## Co₂BiZn in No. 123
ML-r2SCAN results
R(450 nm): 52.6 %

## Y₆Rh₅Ag in No. 65
ML-r2SCAN results
R(450 nm): 34.2 %